hexagonal GaN (0001)A covered by HfS2 (0001) by ML-r2SCAN+rVV10 => interface dipole 0.94 eV
Ag2Ba3Sn7 (P2/m) by ML-r2SCAN => absorption of a small sphere in water (400 to 700 nm) 18.2 μm²/μm³